| Compound | Space group | Case | Functional | Migration energy [eV] |
|---|---|---|---|---|
| NbSb | P4/n | Sb migration by the vacancy mechanism, path: the easiest | ML-r2SCAN+rVV10 on a learned potential's paths | 1.21 |
| tetragonal Ge2Mn | I4/mcm | Mn vacancy (V_Mn) diffusion, path: the easiest | ML-r2SCAN on a learned potential's paths | 1.22 |
| tetragonal FePdSb2Zr2 | I-42d | Fe_i migration, path: the easiest | ML-r2SCAN on a learned potential's paths | 1.17 |
| Cs2Ru(NO)Br5·2H2O | P21/c | Cs migration by the vacancy mechanism, charge: 1, path: the easiest | ML-HSE06 on a learned potential's paths | 0.44 |
| trigonal InMoNbO7 | P-3 | In_i migration, ion charge: 2, path: the easiest | ML-r2SCAN on a learned potential's paths | 1.33 |
| Ba12Sr4HfTi15O48 | R3m | Ti migration by the vacancy mechanism, charge: 1, path: the easiest | ML-HSE06 on a learned potential's paths | 2.87 |
| HfZr2 | P6/mmm | Hf migration by the vacancy mechanism, path: the easiest | ML-r2SCAN on a learned potential's paths | 1.21 |
| trigonal FeO6Pt2 | P-31m | Pt_i migration, path: the easiest | ML-r2SCAN on a learned potential's paths | 1.19 |
| orthorhombic GaInS3 | Pnnm | S vacancy (V_S) diffusion, ion charge: 1, path: the easiest | ML-HSE06 on a learned potential's paths | 1.09 |
| monoclinic PtP2 (platinum diphosphide) | C2/c | P_i migration, path: the easiest | ML-r2SCAN on a learned potential's paths | 1.11 |
| orthorhombic Sc2S3 (scandium(III) sulfide) | Pnma | S vacancy (V_S) diffusion, ion charge: -2, path: the easiest | ML-r2SCAN+rVV10 on a learned potential's paths | 1.00 |
| tetragonal AuIr2Y5 | I4/mcm | Y_i migration, path: the easiest | ML-r2SCAN on a learned potential's paths | 0.42 |
| rhombohedral Ca2CuLiS2Se | R3m | Ca_i migration, ion charge: 2, path: the easiest | ML-HSE06 on a learned potential's paths | 0.85 |
| tetragonal O4PtSr2 | I41/acd | O_i migration, path: the easiest | ML-r2SCAN+U on a learned potential's paths | 1.15 |
| tetragonal In8Sb20Si9Sn2 | I4/mmm | Sb vacancy (V_Sb) diffusion, path: the easiest | ML-r2SCAN+rVV10 on a learned potential's paths | 1.06 |
| Rb2C10Te3 | P2/m | C migration by the interstitial mechanism, path: the easiest | ML-r2SCAN on a learned potential's paths | 0.83 |
| monoclinic AlSbTe2 | Cm | Te vacancy (V_Te) diffusion, ion charge: -2, path: the easiest | ML-r2SCAN+rVV10 on a learned potential's paths | 1.02 |
| orthorhombic CaCdS2 | Pmc21 | Ca vacancy (V_Ca) diffusion, ion charge: 2, path: the easiest | ML-r2SCAN on a learned potential's paths | 0.86 |
| monoclinic Co3O5Zr | P21/m | Zr vacancy (V_Zr) diffusion, ion charge: 2, path: the easiest | ML-r2SCAN+U on a learned potential's paths | 2.26 |
| Cs3GaAs2 | P21/c | Cs migration by the interstitial mechanism, path: the easiest | ML-HSE06 on a learned potential's paths | 0.20 |
| tetragonal AgAlAs4Ge2 | I-4 | Al_i migration, ion charge: 2, path: the easiest | ML-r2SCAN on a learned potential's paths | 0.85 |
| orthorhombic Be5Ca5N10Nb2 | Pbcm | Be_i migration, ion charge: 2, path: the easiest | ML-HSE06 on a learned potential's paths | 0.98 |
| orthorhombic O8Sn3Ti | Immm | O vacancy (V_O) diffusion, ion charge: -2, path: the easiest | ML-r2SCAN on a learned potential's paths | 1.26 |
| cubic MnSi2 (manganese disilicide) | Fm-3m | Si_i migration, path: the easiest | ML-r2SCAN on a learned potential's paths | 0.87 |